# Properties predicted by machine learning for possibly hypothetical materials

Crystal & Space group & Method & Birefringence δ \\
\hline
BeB$_{2}$S$_{4}$ & Pc, monoclinic & ML-r²SCAN, of the electrons alone, at long wavelengths & 0.04 \\